{"compound": "Zr6V2SiAu3", "space_group": "Ama2", "method": "ML-r2SCAN meta-GGA", "free-carrier plasma frequency [eV]": 1.67}